ML estimates for known or invented materials:

According to ML-r2SCAN with HSE06's shift, amorphous Zn–Ta–Si–O (42.4 at.% Zn, 2.4 at.% Ta, 2.4 at.% Si and 52.9 at.% O) (remark: a learned potential made the glass; this method failed a lab check) has an estimated optical gap E_opt from Tauc extrapolation of 2.62 eV. According to ML-r²SCAN, the (211) surface of Lu2VO4 [I4/mmm] has a surface energy σ of 1.34 J m⁻².